Surrogate-model predictions

formula & functional & remark & work of separation [J m-2] \\
\hline
SrSn(111) covered by MgB$_{2}$(10-10) & ML-predicted r2SCAN+rVV10 & - & 2 \\
Ni$_{3}$B(010) covered by Ru(10-10) & ML-predicted r2SCAN+rVV10 & - & 5.9 \\
CaCd$_{2}$Sb$_{2}$(10-11) covered by VTc(111) & ML-predicted r2SCAN+rVV10 & this method failed a lab check: work of separation & 2.3 \\
ZnAl$_{2}$O$_{4}$(111) covered by AuSn$_{4}$(001) & ML-predicted r2SCAN+rVV10 & this method failed a lab check: work of separation & 1.9 \\